| formula | space group | case | method | surface energy γ [J m-2] |
|---|---|---|---|---|
| C6H4F3CsN2O3 | P21/m | (010) surface plane | ML-r²SCAN+rVV10 | 0.19 |
| Ag2GaAl2 | R-3m | (0001) surface plane | ML-r2SCAN | 0.75 |
| Ta3AsO6 | P-1 | (010) surface plane | ML-r2SCAN | 0.57 |
| MgO | F-43m | (110) surface plane | ML-r2SCAN | 1.56 |